formula  symmetry  case  functional  result
cubic rhodium metal  Fm-3m, No. 225  (110)-oriented surface  ML-DFT (r2SCAN)  tensile surface stress averaged over directions 2.27 N/m
P63/mcm Y5Si3(0001) on R-3m Ge4As2Te7(0001)  -  -  ML-r2SCAN+rVV10  interface dipole -2.17 eV
Hf4Pd13Mn3  P1  -  ML-DFT (r2SCAN)  size of the spin polarisation at Fermi level 0.9 %
rhombohedral LaSb3W  R-3m, No. 166  -  ML-DFT (r2SCAN)  interband ε2 (1 eV) 21.0